Machine-learning estimates, not calculations

[ML-predicted HSE06] polar orthorhombic hafnium dioxide, Se diffusing interstitially, q = 0: migration barrier = 1.03 eV
[ML-r²SCAN] GaAs (space group F-43m), O migration by the interstitial mechanism, zinc-blende, charge -2: migration barrier = 1.8 eV
[surrogate r²SCAN] cuprite dicopper oxide, Pt diffusing interstitially, q = 0: migration barrier = 0.77 eV
[surrogate r²SCAN] 3C-silicon carbide, diffusion of the Mo_Si-Vac_Si complex, q = +1: migration barrier = 5.64 eV
[ML-estimated HSE06] zinc-blende gallium antimonide, diffusion of the Ni_Ga-Vac_Ga complex, q = 0: migration barrier = 1.5 eV
[ML-r²SCAN] ZnSe (space group F-43m), W migration by the vacancy mechanism, zinc-blende, on Zn's site, paired with a vacancy of Zn, charge -3: migration barrier = 1.66 eV
[ML-predicted r²SCAN] fluorite-type calcium fluoride, Al diffusing interstitially, q = -1: migration barrier = 0.94 eV
[ML-estimated r²SCAN] zinc-blende cadmium telluride, B diffusing interstitially, q = 0: migration barrier = 0.7 eV
[ML-predicted r²SCAN] ZrO2 (space group P42/nmc), Na migration by the interstitial mechanism, tetragonal, charge +1: migration barrier = 2.11 eV
[ML-predicted HSE06] zinc-blende aluminum arsenide, diffusion of the Si_Al-Vac_Al complex, q = -2: migration barrier = 2.42 eV
[ML-predicted r²SCAN] zinc-blende ZnS, Ta diffusing interstitially, q = +1: migration barrier = 1.2 eV
[estimated HSE06] α-quartz germanium oxide, Se diffusing interstitially, q = +1: migration barrier = 0.84 eV
[ML-estimated r²SCAN] bulk 2H-molybdenum(IV) sulfide, Cu diffusing interstitially, q = +2: migration barrier = 0.62 eV
[estimated HSE06] β-gallia, diffusion of the Cd_Ga-Vac_Ga complex, q = -3: migration barrier = 2.09 eV
[estimated r²SCAN] hexagonal boron nitride, Cr diffusing interstitially, q = +1: migration barrier = 0.24 eV